Provenance: each value below was estimated by a machine-learned model emulating the named method, and none was calculated or measured. Some random noise has been added.

Estimated overall cluster binding energy (all species neutral, positive when more stable than the fully separated parts) for a cluster of one Ge and three S substituted next to a vacancy in silicon (estimated HSE06): 8.6 eV.
System: Re substituting for Ge adjacent to a single Cd atom replacing Ge in SiGe, ordered as zinc blende (the real alloy is random); functional: estimated HSE06; neutral binding energy (referenced to the two isolated neutral defects, positive if pairing is favoured): about 0.63 eV.
For the pair binding energy of Sn occupying one Ge site immediately neighbouring the Ta_Ge substitutional defect in SiGe (F-43m) (remark: all defects neutral), estimated HSE06 yields 0.2 eV.
With the estimated HSE06 functional, the vacancy-dopant cluster binding energy (amount by which the neutral cluster lies below all its isolated neutral parts) for the vacancy-centred TeAs3V cluster in Si works out to 8.4 eV.
For reference, the estimated HSE06 neutral complex binding energy for the Re-on-Ge substitution and one Au atom in an interstitial position in adjacent positions in the SiGe lattice is about 1.5 eV.
